Estimates, from a fitted model

Each compound, then its ML-estimated band gap [eV]
Cs$_{2}$CaSe$_{2}$(H$_{2}$O)$_{2}$: 3.58
ZnC0.98Hf0.02N2: 4.15
Ce$_{0.83}$Sm$_{0.17}$O$_{1.9}$: 3.16
HfNCl$_{0.7}$I$_{0.3}$: 2.73
KCu$_{3}$TiTe$_{4}$: 1.29
La3MgGaS7 (P63): 2.99
WO$_{2}$I$_{2}$: 1.29
RbLiW$_{3}$O$_{10}$: 3.52
Sn$_{2}$SbS$_{1.6}$Se$_{0.4}$I$_{3}$: 1.55
K$_{3}$Sm$_{6}$ClO$_{10}$: 4.75
ordered LaSn$_{0.5}$Ge$_{0.5}$O$_{3}$: 3.06
Li2PbSe2O8: 4.13
Zr$_{2}$SeN$_{2}$: 2.52
Na3AgBi4S8: 0.98
Gd$_{2.8}$Sc$_{1.2}$S$_{6}$: 1.77
BaFe$_{4}$Bi$_{2}$O$_{10}$: 1.87
ZrIrBi: 1.10
NaYb0.95Er0.05Se2: 1.90
FeSbSe: 0.26
Mg$_{0.1}$Ca$_{0.9}$O: 6.76
FeMn$_{2}$Te$_{0.18}$Ag$_{2}$S$_{5.82}$: 1.13
Ba$_{3}$SnSb$_{2}$S$_{8}$: 1.66
AlCuS$_{3}$: 1.93
BiAg$_{2}$P$_{2}$Se$_{7}$: 1.41